# Output of a DFT surrogate for possibly hypothetical materials (not first-principles results)

At the ML-r2SCAN+rVV10 level, P-6m2 WC(10-11)/F-43m ZnS(110) (remark: this method failed a lab check) shows an ideal work of separation of 1.95 J m⁻².

According to ML-DFT-r2SCAN, the (010) surface of LiAs3O8 in P2/c has an ionisation energy of 8.75 eV.